Estimated by a model fitted to DFT

When Ca on B's site next to Ge on B's site in cubic BAs (F-43m) is calculated with ML-HSE06 hybrid DFT, the E_bind for Fermi level at the valence band maximum (energy released on pairing) is -0.09 eV.